Estimates, from a fitted model

# ML-estimated energy gap [electron-volts]; ML-estimated heat conductivity [W/(m K)]; ML-estimated volume per atom [Å³ per atom]; ML-estimated static dielectric constant; ML-estimated formation energy [eV/atom]
Hg0.2Sb1.8Ir | 0.45 4.5 22 27.7 -0.36
Cs3Sb1.4Bi0.6Cl9 | 2.81 0.32 33 11.9 -1.59
Cs4HgSe3.8S0.2HO0.5 | 1.78 0.33 35 8.8 -0.97
Rb0.01Na0.99TbS2 | 3.69 3.1 23 12.1 -2.10
Cr4 Fe6 O18 Sr3 | 1.48 4.2 11.4 17.7 -2.24
K1 O8 Sb1 Se2 | 4.02 2.2 15.5 9.6 -1.26
Ba0.1Ca1.9FeOsO6 | 1.17 3.6 11.6 24.3 -2.29
MgGa2Se1.2S2.8 | 3.20 2.5 22 8.8 -1.14
Cs2 Ni1 O4 Si1 | 3.65 1.8 18.4 7.8 -2.23
Ag1 Al4 As9 Ca1 Mg6 | 1.59 2.1 22 15.3 -0.70
Ag1 P3 Si2 | 1.26 4.7 18.9 13.4 -0.22
In0.88Al0.1Sb0.12P0.9 | 1.27 6.1 26 13.2 -0.34
Al0.25B0.75N | 6.07 42 7.6 8.1 -1.33
GdBiO3 [C2] | 3.17 1.5 15.7 25.6 -2.51
Ba2 Cu1 O1 S6 Si2 [No. 113] | 2.98 1.0 24 8.5 -1.67
AgI0.94Cl0.06 | 2.62 0.20 33 7.9 -0.32
Mn2 O11 Ta4 | 2.73 3.3 11.7 18.5 -2.89
K1 P1 Pb1 Se4 | 1.92 0.63 29 18.8 -0.59
K2 Mg1 Nd2 O10 Sb2 | 4.12 2.2 13.7 14.3 -2.63
KCd2InSe4 | 2.08 1.1 29 10.0 -0.84
Cl3 P1 Sr3 | 2.96 2.1 30 8.8 -2.33
La2 O14 P4 S1 | 7.32 2.6 13.8 7.9 -2.85
Ba4 Cu2 K2 S13 Ti3 | 1.81 0.79 25 12.3 -1.68
Sb0.94Bi0.06V4O8 | 0.65 2.3 11.0 23.6 -2.35
Cu1 Ge4 O10 Sr1 | 3.20 2.9 13.2 8.8 -2.03
Ba1 Cr1 O10 Pb4 | 1.96 1.0 16.3 18.5 -1.62
S0.99Se0.01 | 2.68 1.8 26 5.7 -0.02
Ge1 In1 Na1 Se4 | 2.33 1.1 28 9.6 -0.70
Cs1.95K0.05SnHgSe4 | 2.13 0.42 34 9.5 -0.87
In2 Se8 Sr5 | 2.33 0.9 28 13.5 -1.74
ISCl0.95F0.05 | 2.23 1.0 32 6.4 -0.17
Pt3 S4 [No. 166] | 0.88 22 17.9 14.3 -0.36